These calculated values have been blurred a little, so none is exact

{"compound": "monoclinic HfO2", "system": "In occupying one Hf site directly beside a single Si atom replacing Hf", "method": "approximate HSE06", "remark": "some electrons of In_Hf–Si_Hf(-2) may be the host's own", "-1/-2 level relative to the VBM [eV]": 5.47}
{"compound": "α-Al2O3", "system": "Ga-on-Al substitution in the first coordination shell of one C atom in place of a host O atom", "method": "approximate HSE06", "stabilization energy of the pair in C_O(+2) + Ga_Al(0) → C_O–Ga_Al(+2) [eV]": 0.02}